# Surrogate-model predictions for known or invented materials (not first-principles results)

ML-r2SCAN meta-GGA run on LiMg6Ga3 (P6_3mc, No. 186) finished: plasmonic quality factor −ε1/ε2 at 633 nm = 0.58
ML-r2SCAN meta-GGA run on TaNiSe4 (P-6m2, No. 187) finished: plasmonic quality factor −ε1/ε2 at 633 nm = 0.02
ML-r2SCAN meta-GGA run on Ca2MgAu9Fe2 (C222, No. 21) finished: plasmonic quality factor −ε1/ε2 at 633 nm = 0.46
ML-r2SCAN meta-GGA run on Hf6Zn18Ni2Pt13 (C2/m, No. 12) finished: plasmonic quality factor −ε1/ε2 at 633 nm = 0.17
ML-r2SCAN meta-GGA run on MgPd4Pt3 (C2/m, No. 12) finished: plasmonic quality factor −ε1/ε2 at 633 nm = 0.78
ML-r2SCAN meta-GGA run on La5Si3Ag3Pt11 (Imm2, No. 44) finished: plasmonic quality factor −ε1/ε2 at 633 nm = 0.09
ML-r2SCAN meta-GGA run on LaNiSe (P2_1/c, No. 14) finished: plasmonic quality factor −ε1/ε2 at 633 nm = 0.00
ML-r2SCAN meta-GGA run on Hf4PdC2 (Cmcm, No. 63) finished: plasmonic quality factor −ε1/ε2 at 633 nm = 0.10